cubic GeTe (100)/cubic HoNiSb (110) heterostructure, coincidence cell 3; ML-r2SCAN+rVV10 with HSE06 band edges (remark: 4f levels left out); VBO (GeTe relative to HoNiSb) 0.16 eV
Pnna SnWO4(010) on I4/mmm Na2HgO2(001); ML-r2SCAN+rVV10 with HSE06 band edges; VBO (SnWO4 relative to Na2HgO2) 0.21 eV
tetragonal PbTiO3 (100)/hexagonal ZnO (10-10) heterostructure; ML-r2SCAN+rVV10 with HSE06 band edges; VBO (PbTiO3 relative to ZnO) 0.50 eV
tetragonal Li2CN2 (101)/trigonal Te (10-10) heterostructure; ML-r2SCAN+rVV10 with HSE06 band edges; VBO (Li2CN2 relative to Te) -0.96 eV